Compound; Symmetry; Theory; Remark; top zone-centre optical mode [cm⁻¹]
Gd3(AlO3)2F3; C2/c; ML-DFT (r2SCAN); without LO-TO splitting; 819
Cr3S8; R-3; ML-DFT (r2SCAN); without LO-TO splitting; 456
Ba8Mn8O23; Cm; ML-r²SCAN+U; without LO-TO splitting; 735
Mn2Cd5In4Cu5O16; R3m; ML-r²SCAN+U; without LO-TO splitting; 653
Ti2CuIrC4; P21/m; ML-DFT (r2SCAN); without LO-TO splitting; 1105
TiSnO4; I41md; ML-DFT (r2SCAN); without LO-TO splitting; 803
YScGaSbO7; Imma; ML-DFT (r2SCAN); without LO-TO splitting; 791
SPb(CN)4; P42/mcm; ML-DFT (r2SCAN); without LO-TO splitting; 2372